Estimated by a model fitted to DFT

Calculations on the Ti_Hf-Zn_Hf complex in HfZrO4 in Pc (an ordered alloy) with ML-HSE06 (remark: shallow levels aren't counted) yield a transition level above valence band (0/-1) of 1.12 eV.
With estimated HSE06, we obtain for As on the O sublattice next to Ta occupying one Hf site in monoclinic HfO2 (remark: shallow levels aren't counted) a thermodynamic charge transition level (+4/+3) from the valence band of 1.83 eV.
With ML-estimated HSE06, we obtain for the 1NN complex of the Nb_Al substitutional defect with C at a site normally held by Al in zinc-blende AlAs (remark: shallow levels aren't counted) a 0/-1 ionization level above the VBM of 1.65 eV.
With estimated HSE06, we obtain for the O_N-C_i pair in beta-Si3N4 (remark: shallow levels aren't counted) a -1/-3 thermodynamic level (from VBM) of 5.47 eV.
With ML-HSE06, we obtain for a nearest-neighbor pair of Se replacing an O atom and C in place of one O atom in β-Ga2O3 (remark: shallow levels aren't counted) a 0/-2 charge-state transition energy above the VBM of 4.1 eV.
With ML-estimated HSE06, we obtain for an interstitial Cl atom and substitutional F on the As site side by side in zinc-blende GaAs in F-43m (remark: shallow levels aren't counted) a location of ε(+1/-1) above the valence band edge of 1.11 eV.
Calculations on the Mg-on-Al substitution immediately neighbouring one Mg atom in place of a host Al atom in theta-Al2O3 with surrogate HSE06 (remark: shallow levels aren't counted) yield a -1/-2 level, VBM-referenced of 1.34 eV.
Calculations on a complex of Be on the Hf site and Lu at a Si site in HfSiO4 in I41/amd with ML-predicted HSE06 (remark: shallow levels aren't counted) yield a thermodynamic charge transition level (+1/0) from the valence band of 0.49 eV.
Calculations on the F_O-Re_Al complex in rhombohedral LaAlO3 in R-3c with surrogate HSE06 (remark: shallow levels aren't counted) yield a +1/0 ionization level above the VBM of 4.43 eV.
With ML-estimated HSE06, we obtain for C on the O site paired with the La vacancy in hexagonal La2O3 (remark: shallow levels aren't counted) a +3/+1 ionization level above the VBM of 2.93 eV.
With ML-HSE06, we obtain for interstitial vanadium paired with a substitutional phosphorus impurity in Si-I (remark: shallow levels aren't counted) a transition level above valence band (+2/+1) of 0.49 eV.
Calculations on P on Si's site next to interstitial vanadium (V, which isn't a vacancy) in Si2N2O in Cmc21 with ML-estimated hybrid DFT (HSE06) (remark: shallow levels aren't counted) yield an ε(2+/+) − E$_{v}$ of 2.81 eV.
With ML-estimated HSE06, we obtain for the Ca_Sc-S_O complex in bixbyite Sc2O3 (remark: shallow levels aren't counted) a (+1/-1) level measured from the valence band maximum of 2.32 eV.
Calculations on a single F atom replacing O in the first coordination shell of an empty O lattice site in periclase (MgO) with ML-estimated HSE06 (remark: shallow levels aren't counted) yield a thermodynamic +3/+2 level above the valence band of 2.22 eV.
With ML-HSE06, we obtain for Ag on Zn's site next to Cl on Se's site in zinc-blende ZnSe (remark: shallow levels aren't counted) a location of ε(+1/0) above the valence band edge of 0.07 eV.
With ML-predicted HSE06, we obtain for a nearest-neighbor pair of a nitrogen interstitial and a Be_C substitution in cubic diamond (C) (remark: shallow levels aren't counted) a transition level above valence band (0/-1) of 2.28 eV.